# Predictions of a model fitted to DFT for possibly hypothetical materials (not calculations)

| crystal | space group | method | static relative permittivity |
|---|---|---|---|
| Nd3NiAlO7 | P-1 | ML-r2SCAN and HSE06 | 18.4 |